RbF<sub>2</sub>NbSe<sub>4</sub> [Ama2]; ML-r²SCAN shifted to the HSE06 gap; refractive index at 589 nm: 2.96
K<sub>6</sub>TeO<sub>6</sub> [R-3]; ML-DFT-r2SCAN; effective mass of holes in the c direction: 15.5 m₀
Fe<sub>2</sub>HgSiSe<sub>3</sub>Te [Cm]; ML-DFT-r2SCAN; Debye temp. (from avg. phonon frequency): 305 K
Y<sub>2</sub>Ag<sub>2</sub>Zn [C2/m]; ML-DFT-r2SCAN; CIELAB lightness: 81.7